Q: What does ML-r2SCAN+rVV10 give for a film of BaHfN2(001) on trigonal SiO2(01-11) (remark: this method failed a lab check)?
A: The work of separation W_sep is 1.64 J m⁻².

Task: estimate the ML-DFT-r2SCAN result for Sr3Nd3ZrSb5O17 (C2/m).
Answer: effective mass of holes 1.20 m_e

Task: estimate the ML-r2SCAN+rVV10 with HSE06 band edges result for Zr(0001) deposited on LiNbO3(11−20).
Answer: ΦBn 0.69 eV

Q: What does ML-DFT-HSE06 give for Nd3BiS6 (Ima2) (remark: 4f levels left out)?
A: The predicted energy gap is 2.24 eV.

Q: What does ML-RPBE give for a (100) slab of Cu6InSb (Pm-3)?
A: The H adsorption energy (RPBE) is -0.15 eV.

Q: What does ML-r2SCAN+rVV10 give for S40Ge33Sb27 glass (remark: a learned potential made the glass)?
A: The elastic modulus is 32.1 GPa.

Q: What does ML-DFT-r2SCAN give for ZrV2Se4 (Cm)?
A: The electron effective mass is 1.13 m_e.

Task: estimate the ML-r2SCAN on a learned potential's paths result for Ba migration by the interstitial mechanism in Ba3Lu2O5S (Fddd) (charge: 2, path: the easiest).
Answer: Em 0.41 eV

Q: What does ML-r2SCAN+rVV10 give for BaEr2Te4 (Pnma)?
A: The elastic shear modulus is 24.2 GPa.

Q: What does ML-DFT-HSE06 give for Sr2TiTaO6 (P4/mmm)?
A: The predicted energy gap is 0.00 eV.

Q: What does ML-DFT-r2SCAN give for Ta4NbRh (Cmmm)?
A: The predicted energy gap is 0.00 eV.

Q: What does ML-DFT-r2SCAN give for a (31-1) slab of SrCuAu11 (C2/m)?
A: The WF is 4.54 eV.

Q: What does ML-DFT-r2SCAN give for HfIrPd2 (P4/mmm)?
A: The intrinsic resistivity at 300 K is 15.3 μΩ cm.

Q: What does ML-DFT-r2SCAN give for InSi2Ag2GePd3 (P1)?
A: The elastic shear modulus is 31.4 GPa.

Q: What does ML-r2SCAN+rVV10 give for a (101) slab of C9Ag7NaO7 (P-1) (from the bulk band edges)?
A: The ionization energy is 5.47 eV.

Task: estimate the ML-r2SCAN+U and HSE06 result for FeMo4(VO4)6 (P-1).
Answer: ε∞ 5.82